Neural-network predictions for known or invented materials (not calculations)

| Crystal | Theory | Remark | Predicted Tauc gap [eV] |
|---|---|---|---|
| amorphous Si69Ag24Mg7 oxide | ML-r2SCAN with HSE06's shift | a learned potential made the glass; this method failed a lab check | 4.6 |
| non-crystalline Ge–Sb–Se (27 at.% Ge, 32 at.% Sb and 41 at.% Se) | ML-r2SCAN with HSE06's shift | a learned potential made the glass; this method failed a lab check | 0.6 |
| non-crystalline GeHfAlNbOx (Ge:Hf:Al:Nb = 52:19:15:14) | ML-r2SCAN with HSE06's shift | a learned potential made the glass; this method failed a lab check | 4.7 |
| non-crystalline TaScAlOx (Ta:Sc:Al = 71:17:12) | ML-r2SCAN with HSE06's shift | a learned potential made the glass; this method failed a lab check | 4.8 |
| amorphous As12Te37S51 | ML-r2SCAN with HSE06's shift | a learned potential made the glass; this method failed a lab check | 0.9 |
| non-crystalline TiSiNbOx (Ti:Si:Nb = 69:18:13) | ML-r2SCAN with HSE06's shift | a learned potential made the glass; this method failed a lab check | 4.1 |
| non-crystalline ZrLaSiOx (Zr:La:Si = 60:33:7) | ML-r2SCAN with HSE06's shift | a learned potential made the glass; this method failed a lab check | 5.3 |
| non-crystalline PAlHfOx (P:Al:Hf = 38:36:26) | ML-r2SCAN with HSE06's shift | a learned potential made the glass; this method failed a lab check | 6.3 |
| non-crystalline Ge–As–Te–S (20 at.% Ge, 10 at.% As, 32 at.% Te and 38 at.% S) | ML-r2SCAN with HSE06's shift | a learned potential made the glass; this method failed a lab check | 1.1 |
| non-crystalline Ti-Mg-O-N (cation ratio Ti:Mg = 85:15, N/(N+O) = 0.49) | ML-r2SCAN with HSE06's shift | a learned potential made the glass; this method failed a lab check | 3.0 |
| amorphous Te84C16 oxide | ML-r2SCAN with HSE06's shift | a learned potential made the glass; this method failed a lab check | 3.6 |
| amorphous B49Si47Y4 oxide | ML-r2SCAN with HSE06's shift | a learned potential made the glass; this method failed a lab check | 7.4 |
| amorphous B50Zn26Nb24 oxide | ML-r2SCAN with HSE06's shift | a learned potential made the glass; this method failed a lab check | 4.5 |
| non-crystalline Sn–S (69 at.% Sn and 31 at.% S) | ML-r2SCAN with HSE06's shift | a learned potential made the glass; this method failed a lab check | 0.3 |
| non-crystalline AlGeTiOx (Al:Ge:Ti = 49:44:7) | ML-r2SCAN with HSE06's shift | a learned potential made the glass; this method failed a lab check | 4.6 |
| non-crystalline aluminum magnesium oxide (Mg/(Al+Mg) = 0.05) | ML-r2SCAN with HSE06's shift | a learned potential made the glass; this method failed a lab check | 5.4 |
| non-crystalline SrSiBiOx (Sr:Si:Bi = 41:31:28) | ML-r2SCAN with HSE06's shift | a learned potential made the glass; this method failed a lab check | 3.9 |
| amorphous P45Pb25Si16Y14 oxide | ML-r2SCAN with HSE06's shift | a learned potential made the glass; this method failed a lab check | 5.1 |
| non-crystalline YLaHfOx (Y:La:Hf = 51:30:19) | ML-r2SCAN with HSE06's shift | a learned potential made the glass; this method failed a lab check | 5.3 |
| non-crystalline Sn–Sb–Se (8 at.% Sn, 13 at.% Sb and 79 at.% Se) | ML-r2SCAN with HSE06's shift | a learned potential made the glass; this method failed a lab check | 1.2 |
| amorphous W71Ge29 oxide | ML-r2SCAN with HSE06's shift | a learned potential made the glass; this method failed a lab check | 4.2 |
| non-crystalline SiGeCaOx (Si:Ge:Ca = 45:38:17) | ML-r2SCAN with HSE06's shift | a learned potential made the glass; this method failed a lab check | 5.3 |
| amorphous Cr54W24Ba22 oxide | ML-r2SCAN with HSE06's shift | a learned potential made the glass; this method failed a lab check | 4.0 |
| non-crystalline silicon boron oxide (B/(Si+B) = 0.03) | ML-r2SCAN with HSE06's shift | a learned potential made the glass; this method failed a lab check | 8.1 |